Estimates, from a fitted model

For each compound: ML-estimated refractive index n; ML-estimated highest zone-center phonon frequency [meV]
LiNaO4Se is 1.54 117
NNa3O3Se is 1.58 125
Ca2CuNa4O10P2 is 1.62 140
Br6K2S (Fm-3m) is 2.29 38.7
Mo0.2W0.8Se1.82O0.16 is 3.89 55.8
CrO6RbSi2 (C2/c) is 1.75 132
Pb0.552Cd0.273Mn0.1715Ba0.0035F2 is 1.68 51.8
AgNa2P (C2221) is 2.85 37.3
EuO3PdRb is 2.51 73.2
GaF1.5Br1.5 is 1.68 70.0
BiSCl0.98I0.02 is 2.84 38.5
S0.78O0.22 is 2.04 108
Mn0.98Fe0.003Ni0.007Sn0.97In0.04B2O6 is 1.83 155
KAl(SSe4)2 is 2.49 55.1